cubic Tl2PtCl6(111) deposited on hexagonal Si3N4(0001), coincidence cell 2 by ML-r2SCAN+rVV10 (remark: this method failed a lab check) => ideal work of separation (W_sep) 0.87 J m⁻²
orthorhombic CaSnO3(001) deposited on cubic LaAlO3(110) by ML-r2SCAN+rVV10 (remark: this method failed a lab check) => ideal work of separation (W_sep) 3.45 J m⁻²
hexagonal La(0001) deposited on monoclinic As2S3(010) by ML-r2SCAN+rVV10 (remark: this method failed a lab check) => ideal work of separation (W_sep) 3.27 J m⁻²
cubic Y2O3(110) deposited on cubic Ca3BiN(100) by ML-r2SCAN+rVV10 (remark: this method failed a lab check) => ideal work of separation (W_sep) 1.39 J m⁻²
W(110) (Im-3m) deposited on orthorhombic Nb2B3(010) by ML-r2SCAN+rVV10 (remark: this method failed a lab check) => ideal work of separation (W_sep) 5.01 J m⁻²
cubic Ag(110) deposited on tetragonal Cu2CdGeTe4(110) by ML-r2SCAN+rVV10 (remark: this method failed a lab check) => ideal work of separation (W_sep) 1.21 J m⁻²
cubic NbFeSb(110) deposited on cubic Sc2O3(100), coincidence cell 2 by ML-r2SCAN+rVV10 (remark: this method failed a lab check) => ideal work of separation (W_sep) 1.55 J m⁻²
P42/nmc Nb4O5(100) on F-43m ZnTe(110) by ML-r2SCAN+rVV10 (remark: this method failed a lab check) => ideal work of separation (W_sep) 1.45 J m⁻²
cubic Rb2Se(111) deposited on cubic BP(110) by ML-r2SCAN+rVV10 (remark: this method failed a lab check) => ideal work of separation (W_sep) 0.29 J m⁻²
P4/nmm ZrSiSe(001) on I41/amd BaCu2O2(101) by ML-r2SCAN+rVV10 (remark: this method failed a lab check) => ideal work of separation (W_sep) 0.61 J m⁻²
P-4m2 InGaP2(112) [zincblende (110)] on Im-3m V(110) by ML-r2SCAN+rVV10 (remark: this method failed a lab check) => ideal work of separation (W_sep) 3.28 J m⁻²
P63/mmc Mg(0001) on P4/nmm PbClF(001) by ML-r2SCAN+rVV10 (remark: this method failed a lab check) => ideal work of separation (W_sep) 0.33 J m⁻²